Estimated by a model fitted to DFT

trigonal HfTe₂(0001) on tetragonal Nb₃Si₂(100); ML-estimated r2SCAN+rVV10; separation work 1.5 J/m²
tetragonal Cu₂WS₄(001) on rock-salt LuN(100); ML-estimated r2SCAN+rVV10; separation work 0.6 J/m²